Estimates for ideal, clean interfaces

ML-estimated r2SCAN+rVV10 predicts that the hexagonal gallium nitride (11-20)/cubic lead titanate (110) interface has a work of separation of 1.59 J/m². ML-estimated r2SCAN+rVV10 gives titanium(0001) in contact with ceria(111) (remark: this method failed a lab check: a work of adhesion's change between two substrates) a work of separation of 3.89 J/m².